Predictions of a model fitted to DFT (not simulated directly)

| compound | space group | system | method | result |
|---|---|---|---|---|
| MnZn2In2 | P4/nmm | (111) surface | ML-r²SCAN+rVV10 | surface energy 0.9 J/m2 |
| IrGd2O5 | P2_1/c | - | ML-r²SCAN+rVV10 | formation energy from the elements -2.7 eV per atom |